ML estimates for materials that may not exist (not calculations).

Calculations on Ca3Y3Ga2Co4 (Cm) with ML-r²SCAN yield an Im ε_inter at ħω = 0.5 eV of 52.
Calculations on AlTb3N2 (P63/mmc) with ML-r²SCAN yield an Im ε_inter at ħω = 0.5 eV of 16.9.
Calculations on In3Pd2Hf3 (P-3m1) with ML-r²SCAN yield an Im ε_inter at ħω = 0.5 eV of 56.
Calculations on Al4BiNO2 (Cmcm) with ML-r2SCAN+rVV10 yield an Im ε_inter at ħω = 0.5 eV of 8.1.
With ML-r²SCAN, we obtain for Zn3Fe2Al3 (I4/mmm) an Im ε_inter at ħω = 0.5 eV of 46.
Calculations on RhZn15La8Ca14 (R-3m) with ML-r²SCAN yield an Im ε_inter at ħω = 0.5 eV of 88.
Calculations on AlZr2YN (P4/mmm) with ML-r²SCAN yield an Im ε_inter at ħω = 0.5 eV of 16.0.
With ML-r²SCAN, we obtain for Cu2Pd4Ti (C2/m) an Im ε_inter at ħω = 0.5 eV of 67.
Calculations on InZr3Ag8 (R3m) with ML-r²SCAN yield an Im ε_inter at ħω = 0.5 eV of 88.
Calculations on Ga12CuNd4 (Im-3m) with ML-r²SCAN yield an Im ε_inter at ħω = 0.5 eV of 100.
With ML-r²SCAN, we obtain for In2Ni2Ge (Immm) an Im ε_inter at ħω = 0.5 eV of 43.0.
Calculations on B2AuAl3 (P4/mmm) with ML-r²SCAN yield an Im ε_inter at ħω = 0.5 eV of 37.3.